Crystal & Method & Remark & Electron barrier height [eV] \\
\hline
V$_{3}$Ir in contact with SiGe(001) & ML-r2SCAN with HSE06 band edges & this method failed a lab check & 0.68 \\